Within ML-HSE06, Ga(H₂PO₂)₃ [R3̄, No. 148] is found to have a predicted smallest direct band-gap energy Eg,dir of 7.20 eV. CoBi4PdCl6F10 [P-1] was studied in ML-HSE06, where its predicted smallest direct band-gap energy Eg,dir equals 2.57 eV. Sr4Mn3FeO11 [P-62c] was studied in ML-HSE06, where its predicted smallest direct band-gap energy Eg,dir equals 2.17 eV. Within ML-HSE06, SrCuScSeTe₂ [Cmcm, No. 63] is found to have a predicted smallest direct band-gap energy Eg,dir of 1.22 eV. Within ML-r2SCAN+rVV10, MoS₃ (molybdenum trisulfide) [P2₁, No. 4] is found to have a predicted smallest direct band-gap energy Eg,dir of 1.27 eV. Within ML-HSE06, Zn2SnGeN4 [I-4] is found to have a predicted smallest direct band-gap energy Eg,dir of 2.00 eV. Within ML-HSE06, Li3Cr2VO6 [C2/m] is found to have a predicted smallest direct band-gap energy Eg,dir of 3.24 eV. SrAgSi₂O₆ [C2/c, No. 15] was studied in ML-HSE06, where its predicted smallest direct band-gap energy Eg,dir equals 2.10 eV. Within ML-HSE06, K₃SbSeS₃ [Cmc2₁, No. 36] is found to have a predicted smallest direct band-gap energy Eg,dir of 3.05 eV. TlBr3 [C2/m] was studied in ML-HSE06, where its predicted smallest direct band-gap energy Eg,dir equals 2.45 eV. Within ML-HSE06, Rb3NpNb2P2O13 [P3m1] is found to have a predicted smallest direct band-gap energy Eg,dir of 2.06 eV. Within ML-HSE06, Zn₂Bi₂O₅ [Pm, No. 6] is found to have a predicted smallest direct band-gap energy Eg,dir of 3.16 eV. RbMoOBr₄ [C2/m, No. 12] was studied in ML-HSE06, where its predicted smallest direct band-gap energy Eg,dir equals 1.62 eV. Within ML-HSE06, CsRbGe₂Sb₂ [Immm, No. 71] is found to have a predicted smallest direct band-gap energy Eg,dir of 1.32 eV. Within ML-r2SCAN+U, Sr₃Mn₂TiO₉ [R3̄m, No. 166] is found to have a predicted smallest direct band-gap energy Eg,dir of 2.02 eV. Within ML-HSE06, Li₁₀H₁₆Se₂S₄ [P1̄, No. 2] is found to have a predicted smallest direct band-gap energy Eg,dir of 4.66 eV. GeInSeCl [Pmmn, No. 59] was studied in ML-HSE06, where its predicted smallest direct band-gap energy Eg,dir equals 1.26 eV. Th₂OsO₆ [P3̄m1, No. 164] was studied in ML-r2SCAN, where its predicted smallest direct band-gap energy Eg,dir equals 0.50 eV. Within ML-HSE06, La₃Mn₂Si₂Te₃N₅ [P1̄, No. 2] is found to have a predicted smallest direct band-gap energy Eg,dir of 2.12 eV. AgTl₂Te₃I [Cc, No. 9] was studied in ML-HSE06, where its predicted smallest direct band-gap energy Eg,dir equals 1.04 eV. Within ML-r2SCAN+rVV10, K2LiTaS4 [P-42m] is found to have a predicted smallest direct band-gap energy Eg,dir of 3.19 eV. Within ML-HSE06, Rb₁₂LiMn₃Pb₁₆ [P3m1, No. 156] is found to have a predicted smallest direct band-gap energy Eg,dir of 0.65 eV. Cd₃Sb₄Pb₁₂Se₈S₁₃ [C2/m, No. 12] was studied in ML-HSE06, where its predicted smallest direct band-gap energy Eg,dir equals 0.92 eV. Within ML-HSE06, C₈F₁₆N₆O₆S₂ [P1̄, No. 2] is found to have a predicted smallest direct band-gap energy Eg,dir of 3.04 eV. Within ML-HSE06, NaBa₄Al₂Ga₈O₁₈Br₃ [P4₂nm, No. 102] is found to have a predicted smallest direct band-gap energy Eg,dir of 4.43 eV. Rb₃Ce₃HfS₈ [R3̄m, No. 166] was studied in ML-r2SCAN+rVV10, where its predicted smallest direct band-gap energy Eg,dir equals 0.50 eV. Li2SrSnO4 [I-42m] was studied in ML-HSE06, where its predicted smallest direct band-gap energy Eg,dir equals 4.80 eV. Within ML-HSE06, LiRuO₂ [C2/m, No. 12] is found to have a predicted smallest direct band-gap energy Eg,dir of 1.47 eV. Within ML-r2SCAN+U, Al2V3O6 [P63/m] is found to have a predicted smallest direct band-gap energy Eg,dir of 1.98 eV. Within ML-r2SCAN+rVV10, CsGaP [Iba2, No. 45] is found to have a predicted smallest direct band-gap energy Eg,dir of 0.92 eV. Within ML-HSE06, Li₂Nb₂C₃O₁₂ [C2/c, No. 15] is found to have a predicted smallest direct band-gap energy Eg,dir of 4.43 eV. Sr₂Si₃O₈ [P2₁, No. 4] was studied in ML-r2SCAN, where its predicted smallest direct band-gap energy Eg,dir equals 5.23 eV.